Approximate values from a learned model for real and hypothetical materials:

ML-DFT-HSE06 predicts that the point defect As_Se in BiInSe3 in R3m (remark: further charges may be stable) has an acceptor level (0/-) above Ev of 0.03 eV.

ML-DFT-HSE06 predicts that the point defect Al_Lu in LuPS4 (lutetium thiophosphate) in P-42c (remark: further charges may be stable) has an acceptor level (0/-) above Ev of 2.89 eV.